Rough figures, taken from calculations and perturbed at random.

The approximate HSE06 + spin-orbit coupling value of the conduction band discontinuity ΔEc (positive if higher in In0.1875Al0.75Ga0.0625As) for the Al0.375Ga0.625P0.625Sb0.375/In0.1875Al0.75Ga0.0625As interface on GaAs0.625Sb0.375(001) is about 0.28 eV.
In the approximate HSE06 + spin-orbit coupling description of the AlGaSb (Al content 75%)/gallium antimonide interface on GaSb(001), the conduction band discontinuity ΔEc (positive if higher in GaSb) is about -0.4 eV.
Within approximate dielectric-dependent hybrid + spin-orbit coupling, the conduction band discontinuity ΔEc (positive if higher in β-AlGaO3) for the β-(Al0.25Ga0.75)2O3/β-AlGaO3 interface on β-Ga2O3(001) comes to about 0.42 eV.
The conduction band discontinuity ΔEc (positive if higher in GaSb) obtained with approximate HSE06 + spin-orbit coupling for AlSb/GaSb on InAs(110) is about -0.38 eV.
For the AlGaSb (Al content 50%)/AlGaSb (Al content 93.75%) interface on GaSb(001), the conduction band discontinuity ΔEc (positive if higher in Al0.9375Ga0.0625Sb) expected from approximate HSE06 + spin-orbit coupling is 0.4 eV.
Within approximate HSE06 + spin-orbit coupling, the conduction band discontinuity ΔEc (positive if higher in Al0.625Ga0.375As) for the AlGaAs (Al content 18.75%)/AlGaAs (Al content 62.5%) interface on GaAs(001) comes to about 0.29 eV.
For the conduction band discontinuity ΔEc (positive if higher in KNbO3) of the lead metastannate/potassium niobate interface on KNbO3(001) (remark: this method failed a lab check: barrier for electrons), approximate dielectric-dependent hybrid + spin-orbit coupling yields -0.6 eV.
For the InGaSb (In content 68.75%)/InGaSb (In content 81.25%) interface on InSb(001) (remark: a layer has next to no gap), the conduction band discontinuity ΔEc (positive if higher in In0.8125Ga0.1875Sb) at the approximate HSE06 + spin-orbit coupling level of theory is about 0.19 eV.
Next is Al0.25Ga0.75As0.8125P0.1875/GaAs on GaAs(110), where approximate HSE06 + spin-orbit coupling puts the conduction band discontinuity ΔEc (positive if higher in GaAs) at -0.3 eV.
At the approximate HSE06 + spin-orbit coupling level, the conduction band discontinuity ΔEc (positive if higher in Al0.8125Ga0.1875P) for the gallium phosphide/AlGaP (Al content 81.25%) interface on GaP(001) is about -0.65 eV.
Evaluating the conduction band discontinuity ΔEc (positive if higher in In0.3125Al0.0625Ga0.625As) for In0.5Ga0.5As0.5625P0.4375/In0.3125Al0.0625Ga0.625As on InP(001) with approximate HSE06 + spin-orbit coupling gives about -0.18 eV.
The approximate HSE06 + spin-orbit coupling number for the conduction band discontinuity ΔEc (positive if higher in In0.1875Al0.8125As0.1875Sb0.8125) of GaSb/In0.1875Al0.8125As0.1875Sb0.8125 on InAs(001) is 0.38 eV.
For the Al0.375Ga0.625As0.5625Sb0.4375/Al0.0625Ga0.9375As0.4375Sb0.5625 interface on InP(001), we find the approximate HSE06 + spin-orbit coupling conduction band discontinuity ΔEc (positive if higher in Al0.0625Ga0.9375As0.4375Sb0.5625) to be 0.11 eV.
The approximate HSE06 + spin-orbit coupling conduction band discontinuity ΔEc (positive if higher in Al0.4375Ga0.5625As) for GaAs/Al0.4375Ga0.5625As on GaAs(001) is 0.32 eV.
As for the In0.1875Ga0.8125As0.875Sb0.125/InGaAs (In content 25%) interface on AlP0.5625Sb0.4375(001), the conduction band discontinuity ΔEc (positive if higher in In0.25Ga0.75As) with approximate HSE06 + spin-orbit coupling comes out at -0.1 eV.
In this work, the conduction band discontinuity ΔEc (positive if higher in In0.5Al0.5As0.625Sb0.375) for the aluminum antimonide/In0.5Al0.5As0.625Sb0.375 interface on InAs(001) at the approximate HSE06 + spin-orbit coupling level is about -0.49 eV.
In the approximate HSE06 + spin-orbit coupling description of the In0.875Al0.125P0.25Sb0.75/MgSeTe (Te content 75%) interface on CdSe0.5625Te0.4375(110) (remark: this method failed a lab check: barrier for electrons), the conduction band discontinuity ΔEc (positive if higher in MgSe0.25Te0.75) is 0.91 eV.
